Machine-learning estimates, not calculations

ZrO2 (P21/c), interstitial cadmium diffusion, monoclinic, charge +2; ML-predicted r2SCAN; migration energy 2.34 eV